Properties predicted by machine learning for real and hypothetical materials (not first-principles results)

glassy Ti–Y–Zr–O (28.2 at.% Ti, 3.7 at.% Y, 2 at.% Zr and 66 at.% O) was studied in ML-r2SCAN with HSE06's shift (remark: a learned potential made the glass; this method failed a lab check), where its predicted optical band gap (Tauc) equals 4.08 eV.